ML-HSE gives orthorhombic Cs(HF)(H<sub>2</sub>PO<sub>4</sub>) (Pna2<sub>1</sub>, #33) an ε<sub>∞</sub> of 2.2.

ML-r²SCAN predicts that amorphous 71TiO<sub>2</sub>–19.7HfO<sub>2</sub>–9.3Al<sub>2</sub>O<sub>3</sub> (mol%) (remark: a learned potential made the glass) has a static relative permittivity ε<sub>r</sub> of 23.

an ML model of a learned potential gives amorphous 59.4SiO<sub>2</sub>–29Al<sub>2</sub>O<sub>3</sub>–11.6TiO<sub>2</sub> (mol%) a density of 2.5 g/cm^3.

ML-r²SCAN gives a Ni<sub>3</sub>Ge/ZnS(001) stack an areal energy density of the interface of 1.3 J m-2.

ML-r2SCAN+rVV10 gives Ba3As2S7 (C2/c) (at 300 K) a lattice contribution to thermal conductivity in the isotopically pure limit of 0.7 W/m-K.

ML-r2SCAN+U gives the (0001) surface of ZnMn2MoO6 (R3) a VBM depth below vacuum of 4.9 eV.

ML-r2SCAN+rVV10 with HSE06 band edges gives the P6/mmm ThIr<sub>5</sub>(10-10)/F-43m GaP(110) contact (remark: this method failed a lab check) an E<sub>c</sub> − E<sub>F</sub> at the interface of 1.2 eV.

ML-r²SCAN gives triclinic LaThNiS<sub>4</sub> (P1, #1) an electron effective mass m* of 2.2 m0.

ML-r2SCAN+rVV10 gives Cmc2<sub>1</sub> Ge<sub>2</sub>ON<sub>2</sub>(100) on Fm-3m Mg<sub>2</sub>Ge(110) (remark: this method failed a lab check) a work of separation per unit area of 2.8 J m-2.

ML-DFT-LDA predicts that the (112) surface plane of orthorhombic LaPdCa<sub>2</sub> (Cmcm, #63) has a work function φ of 3.1 eV.

ML-r2SCAN with HSE06 band edges gives N on O's site in TiO2 (C2/m) (remark: further charges may be stable) a transition level ε(+/0) measured from the VBM of 1.5 eV.

ML-r²SCAN gives an Er<sub>2</sub>Pt/ZnO(000-1) stack an areal energy density of the interface of -5.7 J m-2.

ML-r2SCAN+U predicts that Ba2Co2PaO6 (R-3m) has a hole mass of 6 m0.

ML-r²SCAN predicts that the (100) surface plane of cubic CdPb<sub>7</sub> (Fm-3m, #225) has a work function φ of 3.9 eV.

ML-r²SCAN predicts that Mn dissolved in W at 550 K has a Gibbs free energy of grain boundary segregation of -0.7 eV.

ML-r²SCAN predicts that Bi<sub>3</sub>Pt on a-ZrO<sub>2</sub>, with 7 O/nm² at the interface (remark: a learned potential made the glass; this method failed a lab check) has an effective gate work function φ<sub>m</sub>,eff of 5.1 eV.